Estimated by a model fitted to DFT

When a single Zr vacancy in the first coordination shell of the V_Zr defect in Hf0.5Zr0.5O2 in hafnia's polar orthorhombic form, with Hf and Zr in alternate (001) planes is calculated with estimated HSE06, the association energy for v_Zr(-1) + v_Zr(-1) → v_Zr–v_Zr(-2) is 1.42 eV. We ran surrogate HSE06 on an extra, interstitial H atom beside a P atom occupying a Hf site in monoclinic HfO2 [P21/c] and found that its binding energy (attraction positive) for P_Hf(+1) + H_i(+1) → P_Hf–H_i(+2) is 0.51 eV. When the Au_Si-O_i complex in 4H-SiC [P63mc] is calculated with ML-HSE06, the binding energy (positive if they attract) (Au_Si(-3) + O_i(0) → Au_Si–O_i(-3)) is 0.49 eV. When C at a site normally held by B in the first coordination shell of substitutional In on the B site in hexagonal BN is calculated with estimated HSE06, the neutral binding energy is 0.62 eV. When the nearest-neighbour pair of substitutional La on the Cd site and a single Si atom replacing Cd in zinc-blende CdTe [F-43m] is calculated with ML-estimated HSE06, the binding energy (attraction positive) for La_Cd(+1) + Si_Cd(+2) → La_Cd–Si_Cd(+3) is -0.37 eV. When one O atom in place of a host N atom and interstitial C side by side in wurtzite AlN is calculated with ML-HSE06, the binding energy (positive if they attract) (between neutral defects) is 3.21 eV. We ran ML-HSE06 on a complex of Ca at a Ti site and Nb in place of one Ti atom in anatase TiO2 and found that its binding energy (positive if they attract) (Ca_Ti(0) + Nb_Ti(+1) → Ca_Ti–Nb_Ti(+1)) is 0.07 eV. We ran ML-HSE06 on the La-on-Zr substitution immediately neighbouring Ag on the Zr sublattice in monoclinic ZrO2 (remark: shallow levels aren't counted) and found that its ε(+1/0) measured down from the conduction band edge is 4.81 eV.